amorphous SiO2/HfO2 with a dipole layer of Sm oxide
functional: ML-r²SCAN
remark: a learned potential made the glass; this method failed a lab check; the HfO2 is largely crystalline
Vth shift: -0.492 V

cubic ZrRh3(111) covered by hexagonal AuSn(10-10)
functional: ML-r2SCAN+rVV10
remark: this method failed a lab check
W_sep: 2.84 J/m^2

crystalline Ni3W on amorphous Al2O3 with 2 O/nm² between them
functional: ML-r²SCAN
remark: a learned potential made the glass; this method failed a lab check
effective work function (EWF): 4.69 eV

Y4NbAl2Zn4C (P4mm), diffusion of interstitial Zn, path: the easiest
functional: ML-r2SCAN on a learned potential's paths
migration barrier: 0.39 eV

YCr3Se3N2F18 (P2_1/c)
functional: ML-r²SCAN
E_f: -2.49 eV per atom

Ti(GeO3)2(1 1 1) slab (Pa-3)
functional: ML-r²SCAN
IP: 8.00 eV

Nb15C8Sb (Cm), (001) surface
functional: ML-r²SCAN
surface energy σ: 2.04 J/m^2

amorphous Ta51La31Ti18 oxide
functional: ML-r2SCAN+rVV10
remark: a learned potential made the glass
formation energy per atom (E_form): -3.35 eV per atom

VCr3N (P4/nmm)
functional: ML-r²SCAN
E_f: -0.44 eV per atom

GaN–In0.0625Al0.1875Ga0.75N heterointerface, coherently strained to (0001)-oriented ZnO
functional: ML-HSE06 + SOC
remark: this method failed a lab check
ΔEc (In0.0625Al0.1875Ga0.75N relative to GaN): 0.06 eV

Ba5Sr2Co6As12Au7 (P4/mmm)
functional: ML-r²SCAN
estimated band gap Eg: 0.00 eV

K6SeS2(0 0 1) slab (Immm)
functional: ML-r²SCAN
IP: 3.07 eV

Ni2V2O7 (C2/c)
functional: ML-r²SCAN
ε∞ (r2SCAN): 4.76

non-crystalline Ge–Si–Te (30 at.% Ge, 10 at.% Si and 60 at.% Te)
functional: ML-r2SCAN+rVV10
remark: a learned potential made the glass
Young's modulus of elasticity: 22.5 GPa

Zn2AlF7 (Pnma)
functional: ML-r2SCAN+rVV10
static dielectric constant: 6.8

Ra3Sr2CaTe6 (C2/m)
functional: ML-HSE06
ion-clamped dielectric constant: 5.34

Mg3MnI8 (R-3m)
functional: ML-r2SCAN+U+rVV10
mh: 1.32 m_e

cubic Na(110) on an orthorhombic SrBi2Ta2O9(100) substrate
functional: ML-r2SCAN+rVV10 with HSE06 band edges
remark: this method failed a lab check
ΦBn: 0.47 eV

AgZnAsO4 (I-4)
functional: ML-HSE06
estimated band gap Eg: 2.93 eV

InGaP (In fraction 0.5)–Al0.8125Ga0.1875As0.5P0.5 heterointerface, coherently strained to (001)-oriented InP
functional: ML-HSE06 + SOC
remark: this method failed a lab check
ΔEv (In0.5Ga0.5P relative to Al0.8125Ga0.1875As0.5P0.5): 0.11 eV

non-crystalline Sr0.62N0.38 (ρ = 2.971 g/cm³)
functional: ML-r2SCAN+rVV10
remark: a learned potential made the glass
formation energy per atom (E_form): -0.49 eV per atom

ZnCdS (Zn fraction 0.5)–GaAsP (P fraction 0.375) heterointerface, coherently strained to (110)-oriented Ge
functional: ML-HSE06 + SOC
remark: this method failed a lab check
ΔEv (Zn0.5Cd0.5S relative to GaAs0.625P0.375): -1.41 eV

KPrO2 (P6_3/mmc)
functional: ML-r²SCAN
bulk elastic modulus: 75 GPa

film of Ta(110) on C-terminated WC(0001)
functional: ML-r2SCAN+rVV10
remark: this method failed a lab check
W_sep: 6.59 J/m^2

NiMn2O6 (C2/m)
functional: ML-r2SCAN+U+rVV10
mh: 3.18 m_e

Ba16Si3GeP16 (Pm)
functional: ML-r2SCAN+rVV10
modulus of rigidity: 23.3 GPa

BaSrAl (I4mm)
functional: ML-r2SCAN+rVV10
estimated band gap Eg: 0.00 eV

Fm-3m Na2O(110) on F-43m AlSb(100), fit 2
functional: ML-r2SCAN+rVV10 with HSE06 band edges
ΔEv (Na2O relative to AlSb): -2.75 eV

Ba2LaSbO6 (R-3), substitutional S impurity at the Sb site, growth conditions most conducive to defect formation
functional: ML-r2SCAN with HSE06 band edges
remark: further charges may be stable
formation energy with the Fermi level at midgap: 2.37 eV

GaAs/GaP on GaAs(001)
functional: ML-HSE06 + SOC
remark: this method failed a lab check
ΔEv (GaAs relative to GaP): 0.28 eV

Ti5Si5Bi4S(0 0 1) slab (P4/n)
functional: ML-r²SCAN
electron work function: 4.43 eV

monolayer GaTe in contact with TiS2
functional: ML-r2SCAN+rVV10
rigid work of separation: 0.24 J/m^2